Estimates for ideal, clean interfaces

* hafnium (0001) [P63/mmc] on cesium lead bromide (010) [Pnma]: ML-r²SCAN+rVV10 (remark: this method failed a lab check: work of separation) work per unit area to separate the interface into two free surfaces 1.92 J/m^2
* platinum diselenide (0001) [P-3m1] on tin diselenide (0001) [P-3m1]: ML-r²SCAN+rVV10 (remark: this method failed a lab check: work of separation) work per unit area to separate the interface into two free surfaces 0.37 J/m^2
* lanthanum (110) [Fm-3m] on vanadium dihydride (110) [Fm-3m]: ML-r²SCAN+rVV10 work per unit area to separate the interface into two free surfaces 2 J/m^2
* alumina (01-12) [R-3c] on potassium tetrachloropalladate(II) (001) [P4/mmm]: ML-r²SCAN+rVV10 work per unit area to separate the interface into two free surfaces 0.39 J/m^2